Estimates, from a fitted model

ML-estimated thermal conductivity [W m⁻¹ K⁻¹]
Ag2SiSe3 = 0.22
LiAlV2O7 = 2.8
Ti₃Nb₁₃Te₁₅ = 1.8
Fe₁.₂₂Yb₀.₇₈Si₂O₇ = 4.8
Cs₄Al₂AgF₁₁ = 0.8
Sb2MoSe = 5.2
Cd₆Ag₂Se₃S₄ = 1.2
FeAgCl₃ = 0.8
Er₂S₂₁Si₆Tm₂Yb₂ = 1.5
rubidium strontium fluoride = 2.4
silane = 6.9
CoCuS₂ = 7.5
SrPbSe3 = 0.68
Ca₂Si₃Hg₄S₁₂ = 0.66
C0.97B0.03 [Fd-3m] = 900
Sm₃MoBr₃O₆ = 1.4